These calculated values have been blurred a little, so none is exact

alpha-quartz GeO₂, aluminum substitutional on germanium next to a missing oxygen atom (Al(Ge)–v(O)); approximate HSE; Eb for Fermi level in the middle of the gap (positive = bound) 1.3 eV
4H-SiC, germanium substitutional on silicon next to a vanadium substitutional on silicon; approximate HSE; Eb for (Ge(Si)-vanadium(Si))[0] formed from Ge(Si)[0] + vanadium(Si)[0] (positive = bound) 0.04 eV
zinc-blende BN (space group F4̄3m), oxygen hopping between interstitial positions, q=0; approximate r²SCAN; energy barrier for three-dimensional migration 2.91 eV
C (space group Fd3̄m), carbon self-interstitial next to a hydrogen interstitial defect (Cᵢ–Hᵢ); approximate HSE; Eb for neutral defects (positive = bound) 4.14 eV
baddeleyite (ZrO₂), missing zirconium atom (v(Zr)); approximate HSE (remark: the host may rearrange around v_Zr(0); the host may rearrange around v_Zr(-1); v_Zr can rearrange into a lower defect); E(-/0) - E_VBM 1.34 eV
monoclinic HfO₂, zirconium substitutional on hafnium next to the oxygen self-interstitial (Zr(Hf)–Oᵢ); approximate HSE; E(2-/0) - E_VBM 2.25 eV
theta-Al₂O₃ (space group C2/m), silicon substitutional on aluminum next to a missing aluminum atom (Si(Al)–v(Al)); approximate HSE (remark: the host may rearrange around Si_Al–v_Al(-1)); E(2-/-) - E_VBM 1.72 eV
Y2O3 (space group Ia-3), Ca migration by the vacancy mechanism, bixbyite, on Y's site, paired with a vacancy of Y, charge -4; approximate r²SCAN (remark: The guest and the vacancy have formal charges of one sign, so they may repel, and be kept together only by the definition); energy barrier for three-dimensional migration 2.94 eV
bixbyite In₂O₃, fluorine substitutional on oxygen next to a nitrogen substitutional on oxygen (F(O)–N(O)); approximate HSE (remark: F_O–N_O(+5) may not be converged); Eb for (F(O)-N(O))[5+] formed from F(O)[+] + N(O)[4+] (positive = bound) -1.26 eV
MgO, titanium substitutional on magnesium next to a missing magnesium atom (Ti(Mg)–v(Mg)); approximate HSE; Eb for (Ti(Mg)-v(Mg))[2+] formed from Ti(Mg)[2+] + v(Mg)[0] (positive = bound) 0.5 eV
rock-salt TaC (space group Fm3̄m), vacancy-assisted diffusion of substitutional silicon on tantalum sites; approximate r²SCAN (remark: The lowest form has the vacancy as far from the guest as the definition allows, so they may repel, and be kept together only by the definition); energy barrier for three-dimensional migration 4.13 eV
HfSiO₄ (space group I4₁/amd), boron substitutional on silicon next to a nitrogen substitutional on oxygen (B(Si)–N(O)); approximate HSE; Eb for (B(Si)-N(O))[2-] formed from B(Si)[-] + N(O)[-] (positive = bound) -0.88 eV
ordered Hf₀.₅Zr₀.₅O₂ (space group Pc), tungsten substitutional on hafnium next to a missing zirconium atom (W(Hf)–v(Zr)), long-range-ordered alloy; approximate HSE (remark: a level of W_Hf–v_Zr may be missing); E(2-/0) - E_VBM 1.55 eV
TiO2 (space group P42/mnm), F migration by the interstitial mechanism, rutile, charge +1; approximate r²SCAN (remark: At the highest saddle the closed shell isn't the lowest electronic state); Em along [1 1̄ 0] 1.83 eV
wurtzite BeO (space group P6₃mc), gallium hopping between interstitial positions, q=+1; approximate r²SCAN; barrier to migration along the (0 0 1) plane 1.37 eV
Si, substitutional arsenic next to substitutional sulfur (As(Si)–S(Si)); approximate HSE; Eb for neutral defects (positive = bound) 1.59 eV